Compound, Space group, Method, Result
TiAuRh2, P4/mmm, ML-r²SCAN, unscreened plasma energy (minimum over polarisation directions) 3.90 eV
intermetallic Ba3Ca7Pt4, C2/m, ML-r²SCAN, N(EF) 0.527 per eV per atom
Tl2MnTe2, Ibam, ML-r2SCAN+rVV10, zero-point vibrational energy (ZPVE) 15.2 meV atom⁻¹
KZnGa3P4 (potassium zinc gallium phosphide), R3m, ML-r2SCAN+rVV10 and r2SCAN, electron effective mass including polaronic renormalisation 0.270 m₀